cobalt-nickel-boron-phosphorus amorphous alloy (43 at.% Co, 18 at.% Ni, 23 at.% B and 16 at.% P); ML-r²SCAN (remark: a learned potential made the glass); energy of formation: -0.2 eV per atom
a-B-Zn-Si-Ti-O (cation ratio B:Zn:Si:Ti = 56:28:9:7); ML-r2SCAN+rVV10 (remark: a learned potential made the glass); energy of formation: -2.4 eV per atom
cobalt-zirconium-boron-phosphorus amorphous alloy (85 at.% Co, 3 at.% Zr, 7 at.% B and 5 at.% P); ML-r²SCAN (remark: a learned potential made the glass); energy of formation: 0.0 eV per atom
a-Ta-Zr-Ti-O (cation ratio Ta:Zr:Ti = 69:20:11); ML-r2SCAN+rVV10 (remark: a learned potential made the glass); energy of formation: -3.2 eV per atom
amorphous scandium-antimony-selenium (12 at.% Sc, 20 at.% Sb and 68 at.% Se); ML-r2SCAN+rVV10 (remark: a learned potential made the glass); energy of formation: -0.4 eV per atom
amorphous Al91Ti9 oxide; ML-r2SCAN+rVV10 (remark: a learned potential made the glass); energy of formation: -3.2 eV per atom
amorphous Ga16Sb6S78; ML-r2SCAN+rVV10 (remark: a learned potential made the glass); energy of formation: -0.2 eV per atom
amorphous Sb50Ge41Al9 oxide; ML-r2SCAN+rVV10 (remark: a learned potential made the glass); energy of formation: -1.6 eV per atom
amorphous K-doped SiO₂ (4 cation % K); ML-r2SCAN+rVV10 (remark: a learned potential made the glass); energy of formation: -3.0 eV per atom
a-Si-Ge-P-K-O (cation ratio Si:Ge:P:K = 61:24:8:7); ML-r2SCAN+rVV10 (remark: a learned potential made the glass); energy of formation: -2.6 eV per atom
a-Zr-Hf-Lu-O (cation ratio Zr:Hf:Lu = 57:37:6); ML-r2SCAN+rVV10 (remark: a learned potential made the glass); energy of formation: -3.7 eV per atom
a-Ba-In-Ge-Al-O (cation ratio Ba:In:Ge:Al = 73:10:10:7); ML-r2SCAN+rVV10 (remark: a learned potential made the glass); energy of formation: -2.8 eV per atom
amorphous aluminum-germanium-tellurium (4 at.% Al, 18 at.% Ge and 78 at.% Te); ML-r2SCAN+rVV10 (remark: a learned potential made the glass); energy of formation: 0.0 eV per atom
amorphous Ti/Al-doped Ta₂O₅ (6 cation % Ti and 4 cation % Al); ML-r2SCAN+rVV10 (remark: a learned potential made the glass); energy of formation: -3.0 eV per atom
a-B-Hf-Sr-O (cation ratio B:Hf:Sr = 49:42:9); ML-r2SCAN+rVV10 (remark: a learned potential made the glass); energy of formation: -3.2 eV per atom
amorphous Si97Ga3 oxide; ML-r2SCAN+rVV10 (remark: a learned potential made the glass); energy of formation: -2.9 eV per atom